{"compound": "I4/mmm MoSi2(001) on C2/c Y2SiO5(10-1)", "method": "ML-r2SCAN+rVV10 with HSE06 band edges", "remark": "this method failed a lab check", "electron injection barrier [eV]": 2.04}
{"compound": "P63/mmc Dy(0001) on R-3m RbPrSe2(0001)", "method": "ML-r2SCAN+rVV10 with HSE06 band edges", "remark": "this method failed a lab check; 4f levels left out", "electron injection barrier [eV]": 2.43}
{"compound": "FeB(110)/RbYS2(10-14) interface", "method": "ML-r2SCAN+rVV10 with HSE06 band edges", "remark": "this method failed a lab check", "electron injection barrier [eV]": 1.26}
{"compound": "YAg(110)/Bi2MgO6(101) interface", "method": "ML-r2SCAN+rVV10 with HSE06 band edges", "remark": "this method failed a lab check", "electron injection barrier [eV]": -0.94}
{"compound": "I4/m Nb21S8(100) on P21/m PbTi3O7(001)", "method": "ML-r2SCAN+rVV10 with HSE06 band edges", "remark": "this method failed a lab check", "electron injection barrier [eV]": 0.57}
{"compound": "Cu(111)/MgB7(001) interface", "method": "ML-r2SCAN+rVV10 with HSE06 band edges", "remark": "this method failed a lab check", "electron injection barrier [eV]": 0.98}
{"compound": "Pd3B(001)/Ba2ZnBi2(011) interface", "method": "ML-r2SCAN+rVV10 with HSE06 band edges", "remark": "this method failed a lab check", "electron injection barrier [eV]": 0.27}
{"compound": "TaAs(001)/InGaP2(100) [zincblende (110)] interface", "method": "ML-r2SCAN+rVV10 with HSE06 band edges", "remark": "this method failed a lab check", "electron injection barrier [eV]": 0.99}
{"compound": "Ho(10-11)/RbLuS2(0001) interface", "method": "ML-r2SCAN+rVV10 with HSE06 band edges", "remark": "this method failed a lab check; 4f levels left out", "electron injection barrier [eV]": 3.01}
{"compound": "P-3m1 SiTe2(10-10) on R-3m KPrTe2(10-14)", "method": "ML-r2SCAN+rVV10 with HSE06 band edges", "remark": "this method failed a lab check; 4f levels left out", "electron injection barrier [eV]": 1.36}
{"compound": "FeNi3(111)/KO(111) interface", "method": "ML-r2SCAN+rVV10 with HSE06 band edges", "remark": "this method failed a lab check", "electron injection barrier [eV]": 3.31}
{"compound": "Pt(110)/AlInN2(100) [wurtzite (11-20)] interface, lattice match 3", "method": "ML-r2SCAN+rVV10 with HSE06 band edges", "remark": "this method failed a lab check", "electron injection barrier [eV]": 1.09}
{"compound": "BaMoO3(100)/t-HfO2(100) interface, lattice match 3", "method": "ML-r2SCAN+rVV10 with HSE06 band edges", "remark": "this method failed a lab check", "electron injection barrier [eV]": 2.30}
{"compound": "P6/mmm MgB2(0001) on R-3 In6WO12(0001)", "method": "ML-r2SCAN+rVV10 with HSE06 band edges", "remark": "this method failed a lab check", "electron injection barrier [eV]": -0.16}
{"compound": "Ni(111)/CaMg2As2(0001) interface, lattice match 3", "method": "ML-r2SCAN+rVV10 with HSE06 band edges", "remark": "this method failed a lab check", "electron injection barrier [eV]": 0.68}
{"compound": "NiAs(10-10)/YF3(010) interface", "method": "ML-r2SCAN+rVV10 with HSE06 band edges", "remark": "this method failed a lab check", "electron injection barrier [eV]": 4.55}